Estimates, from a fitted model

For each compound: ML-estimated thermal conductivity [W/mK]; ML-estimated bulk modulus [gigapascals]; ML-estimated temperature of fusion [K]; ML-estimated Debye temperature θ_D [kelvin]; ML-estimated linear thermal expansion coefficient [10⁻⁶/K]
ordered Cd<sub>2</sub>Sn<sub>0.75</sub>Ge<sub>0.25</sub> (Fm-3m, no. 225), 24.5 49.9 592 180 21
Mn<sub>4.2</sub>Pd<sub>0.8</sub>O<sub>8</sub>, 4.28 137 1623 469 9
Cs<sub>2</sub>MoSe<sub>4</sub>, 0.77 12.5 932 117 31
ordered AlSb<sub>0.5</sub>As<sub>0.5</sub>, 23.2 67 1493 335 4.4
In<sub>2</sub>Te<sub>5</sub>Ge<sub>2</sub>, 0.62 33.5 794 169 15
EuHO, 3.27 56 1357 309 16
LiMgCdSnP<sub>3</sub>, 2.06 53 1079 313 11
Ga<sub>7</sub>SnAu<sub>3</sub>, 30.5 84 660 198 17